ML estimates for materials that may not exist.

ML-r2SCAN run on NiPd2Pt5 in I4/mmm, tetragonal finished: intraband plasma frequency = 5.61 eV